These calculated values have been blurred a little, so none is exact

Within approximate HSE06, S on O's site next to Sn on Hf's site in monoclinic HfO2 (space group P21/c) (remark: a level of S_O–Sn_Hf may be missing) is found to have an ε(0/2+) − E<sub>v</sub> of 1.89 eV.